Zn5Rh6Ca (No. 71) was studied in ML-r²SCAN, quasi-harmonic to first order, where its average linear CTE at 300 K (r2SCAN) equals 12.0 ×10⁻⁶ K⁻¹.

Within ML-rev-vdW-DF2, the (232) surface of Th12SbAsS8 (P1) is found to have an E_surf of 1.11 J m-2.

Al in dilute solid solution in Zr (No. 194) was studied in ML-r2SCAN, where its solution enthalpy referenced to the pure solute element equals -0.83 eV.

Within ML-r²SCAN+rVV10, a bilayer of Ti5P2Te4 (remark: this method failed a lab check) is found to have a work of adhesion of 0.379 J m-2.

Within ML-r²SCAN+rVV10, a cubic PbS(100)/chalcopyrite CuInTe2(110) stack, coincidence cell 2 (remark: this method failed a lab check) is found to have an interfacial work of separation of 0.43 J m-2.

Within ML-r2SCAN, Rh6PdZn9Mg2 (No. 193) is found to have a K_0 of 148 GPa.

amorphous Al49Si28Y23 oxide was studied in an ML model of a learned potential, where its density ρ equals 3.30 g/cm3.

Interstitial H in In2Ge2O7 (Fd-3m) was studied in ML-r²SCAN with HSE06 band edges (remark: further charges may be stable), where its ε(1+/0) − E_v equals 3.10 eV.

Within ML-r²SCAN+rVV10 with HSE06 band edges, the tetragonal BaTiO3(100)/tetragonal Cu2HgSiTe4(110) interface is found to have a valence band offset (BaTiO3 relative to Cu2HgSiTe4) of -2.42 eV.

Within ML-HSE06, a (01-11) slab of Ta2InScO8 (No. 164) (from the bulk band edges) is found to have an ionization energy of 8.77 eV.

Within ML-r2SCAN, the YGa/CdTe(001) interface is found to have a γ_int of -0.64 J m-2.

Within ML-r2SCAN, TaHfSi (No. 189) is found to have an intrinsic resistivity at 300 K of 45.7 μΩ cm.